| compound | functional | remark | WF_eff [eV] |
|---|---|---|---|
| Nb₃Ta in contact with a-ZrO₂, interfacial oxygen 7 nm⁻² | ML-r²SCAN | a learned potential made the glass; this method failed a lab check | 4.05 |
| crystalline AlTc in contact with a-HfO₂, interfacial oxygen 4.5 nm⁻² | ML-r²SCAN | a learned potential made the glass; this method failed a lab check | 4.32 |
| largely disordered Al in contact with a-SiO₂ | ML-r²SCAN | a learned potential made the glass; this method failed a lab check | 3.86 |
| Lu₃W in contact with a-Al₂O₃ | ML-r²SCAN | a learned potential made the glass; this method failed a lab check | 3.39 |
| ScTa on amorphous HfO2 | ML-r²SCAN | a learned potential made the glass; this method failed a lab check | 3.38 |
| crystalline Ag₃Ni in contact with a-HfSiO₄ | ML-r²SCAN | a learned potential made the glass; this method failed a lab check | 4.55 |
| Sn₃Sc in contact with a-HfO₂ | ML-r²SCAN | a learned potential made the glass; this method failed a lab check | 3.64 |
| Rh₃Ni in contact with a-Al₂O₃, interfacial oxygen 4.5 nm⁻² | ML-r²SCAN | a learned potential made the glass; this method failed a lab check | 5.68 |
| crystalline Pd₃Au in contact with a-HfSiO₄ | ML-r²SCAN | a learned potential made the glass; this method failed a lab check | 5.45 |
| crystalline V₃NbN₄ in contact with a-HfO₂ | ML-r²SCAN | a learned potential made the glass; this method failed a lab check | 3.88 |
| Nb₃Mg in contact with a-ZrO₂ | ML-r²SCAN | a learned potential made the glass; this method failed a lab check | 3.61 |
| crystalline HfTaN₂ in contact with a-HfO₂, interfacial oxygen 7 nm⁻² | ML-r²SCAN | a learned potential made the glass; this method failed a lab check | 4.39 |
| MnNb in contact with a-Al₂O₃ | ML-r²SCAN | a learned potential made the glass; this method failed a lab check | 3.89 |
| crystalline HfLuO₂ in contact with a-Al₂O₃ | ML-r²SCAN | a learned potential made the glass; this method failed a lab check | 4.20 |
| largely disordered Tl in contact with a-HfO₂, interfacial oxygen 2 nm⁻² | ML-r²SCAN | a learned potential made the glass; this method failed a lab check | 4.65 |
| Ru₃Hf in contact with a-Al₂O₃ | ML-r²SCAN | a learned potential made the glass; this method failed a lab check | 4.24 |